Neural-network predictions for possibly hypothetical materials (not first-principles results):

Calculations on bilayer NbOF2 with ML-r2SCAN+rVV10 (remark: this method failed a lab check) yield an interlayer separation energy of 0.415 J m-2.
Calculations on bilayer MoO3 with ML-r2SCAN+rVV10 (remark: this method failed a lab check) yield an interlayer separation energy of 0.381 J m-2.
With ML-r2SCAN+rVV10, we obtain for bilayer ZrSeS (remark: this method failed a lab check) an interlayer separation energy of 0.278 J m-2.
With ML-r2SCAN+rVV10, we obtain for BL CoNiS4 (remark: this method failed a lab check) an interlayer separation energy of 0.791 J m-2.
Calculations on BL Nb2SnS6 with ML-r2SCAN+rVV10 (remark: this method failed a lab check) yield an interlayer separation energy of 0.316 J m-2.
Calculations on BL Li2Pt(OH)6 with ML-r2SCAN+rVV10 (remark: this method failed a lab check) yield an interlayer separation energy of 0.720 J m-2.
Calculations on BL BaBiSe2F with ML-r2SCAN+rVV10 (remark: this method failed a lab check) yield an interlayer separation energy of 0.324 J m-2.
With ML-r2SCAN+rVV10, we obtain for BL MoMnTeO6 (remark: this method failed a lab check) an interlayer separation energy of 0.541 J m-2.
Calculations on BL GeTe with ML-r2SCAN+rVV10 (remark: this method failed a lab check) yield an interlayer separation energy of 0.343 J m-2.
With ML-r2SCAN+rVV10, we obtain for BL NbOsSe4 (remark: this method failed a lab check) an interlayer separation energy of 0.366 J m-2.
With ML-r2SCAN+rVV10, we obtain for BL VAgP2S6 (remark: this method failed a lab check) an interlayer separation energy of 0.249 J m-2.
With ML-r2SCAN+rVV10, we obtain for bilayer TaSi2 (remark: this method failed a lab check) an interlayer separation energy of 0.392 J m-2.
Calculations on the 1T-Th2CTe2 bilayer with ML-r2SCAN+rVV10 (remark: this method failed a lab check) yield an interlayer separation energy of 0.298 J m-2.
With ML-r2SCAN+rVV10, we obtain for BL In4Te3Se3 (remark: this method failed a lab check) an interlayer separation energy of 0.275 J m-2.
With ML-r2SCAN+rVV10, we obtain for BL SnBi2S4 (remark: this method failed a lab check) an interlayer separation energy of 0.280 J m-2.
Calculations on BL Fe3S4 with ML-r2SCAN+rVV10 (remark: this method failed a lab check) yield an interlayer separation energy of 0.381 J m-2.
With ML-r2SCAN+rVV10, we obtain for BL AcAgP2Se6 (remark: this method failed a lab check) an interlayer separation energy of 0.264 J m-2.
Calculations on BL TiTeS with ML-r2SCAN+rVV10 (remark: this method failed a lab check) yield an interlayer separation energy of 0.319 J m-2.
Calculations on BL CrI3 with ML-r2SCAN+rVV10 (remark: this method failed a lab check) yield an interlayer separation energy of 0.212 J m-2.
With ML-r2SCAN+rVV10, we obtain for BL AsNiTe2 (remark: this method failed a lab check) an interlayer separation energy of 0.445 J m-2.
With ML-r2SCAN+rVV10, we obtain for BL BiTe2S (remark: this method failed a lab check) an interlayer separation energy of 0.356 J m-2.
Calculations on BL CaTe3 with ML-r2SCAN+rVV10 (remark: this method failed a lab check) yield an interlayer separation energy of 0.355 J m-2.
With ML-r2SCAN+rVV10, we obtain for BL Nb2PtSe7 (remark: this method failed a lab check) an interlayer separation energy of 0.342 J m-2.
Calculations on bilayer PdSeS with ML-r2SCAN+rVV10 (remark: this method failed a lab check) yield an interlayer separation energy of 0.413 J m-2.